Surrogate-model predictions for possibly hypothetical materials.

Formula	Symmetry	System	Theory	Heat capacity weighted anharmonic linewidth percent of frequency
trigonal Ag2F6Ge	P-3m1, No. 164	evaluated at temperature T = 300 K	ML-DFT (r2SCAN)	7.90
orthorhombic BaCsO3Sc	Cmce, No. 64	evaluated at temperature T = 300 K	ML-r2SCAN+U	3.63
Fr2SiTeSe6	Cc	at 300 K	ML-r2SCAN+rVV10	4.62
hexagonal CaCs6Te4	P63mc, No. 186	evaluated at temperature T = 300 K	ML-r2SCAN+rVV10	4.27
KAu(SeO4)2	C2/m	at 300 K	ML-DFT (r2SCAN)	5.92
Ag2MgGeTe4	I-42m	at 300 K	ML-r2SCAN+rVV10	4.91
rhombohedral CsLaS2	R-3m, No. 166	evaluated at temperature T = 300 K	ML-r2SCAN+rVV10	1.95
monoclinic Cd3O12SrTi4	Pm, No. 6	evaluated at temperature T = 300 K	ML-DFT (r2SCAN)	5.61
Mn4Co15Si5O48	P-1	at 300 K	ML-r2SCAN+U+rVV10	0.61
orthorhombic CaCd3O4	Pmn21, No. 31	evaluated at temperature T = 300 K	ML-DFT (r2SCAN)	1.34
AuAlSe2	P42/m	at 300 K	ML-r2SCAN+rVV10	1.83
cubic GdNi2O4	Pa-3, No. 205	evaluated at temperature T = 300 K	ML-r2SCAN+U	1.88